# Predictions of a model fitted to DFT for materials that may not exist

Task: estimate the ML-DFT-r2SCAN result for CoRhGe4 [R-3m].
Answer: hydrostatic bulk modulus 137 GPa